Properties predicted by machine learning (not calculations)

We ran ML-DFT (r2SCAN) on Nb5MoSnSb (Pmm2) and found that its bulk modulus is 189 GPa.
When a-As29Sb71 is calculated with an ML model of a learned potential, the density is 5.73 g/cm³.
When a (151)-oriented surface of Mn5Ga3 (Cmmm) is calculated with ML-DFT (r2SCAN), the surface energy is 1.36 J/m².
We ran ML-r2SCAN+rVV10 on Rb2GeI2Br4 (P-1) and found that its mean electron effective mass is 0.52 electron masses.
We ran ML-r2SCAN+rVV10 with HSE06 band edges on the SnO2(110) (rutile type)/Ta(110) interface and found that its electron barrier is -0.49 eV.
When the ReB2(10−10) (rhenium diboride type)/CuAu(101) interface is calculated with ML-r2SCAN+rVV10 (remark: this method failed a lab check), the work of separation is 3.37 J/m².
We ran ML-hybrid DFT (HSE06) on LuWN3 (C2/c) and found that its electronic permittivity is 6.19.
We ran ML-HSEsol on K2Ag2HgCl6 (C2/m) and found that its formation energy is -1.20 eV per atom.
When YNi on AlSb(001) is calculated with ML-DFT (r2SCAN), the interface energy is -0.55 J/m².
We ran ML-r2SCAN with HSE06 band edges on an Al-on-Ge substitution (AlGe) in TiGeO4 (Cmmm) (remark: further charges may be stable) and found that its transition level above valence band (0/-1) is 0.39 eV.
We ran ML-r2SCAN+U on MgZr2O5 (C2/c) and found that its bulk modulus is 157 GPa.
We ran ML-DFT (r2SCAN) on a neutral O-site vacancy (VO) in Ca2FePd6WO15 (R3) (O-rich conditions) and found that its formation energy is 1.71 eV.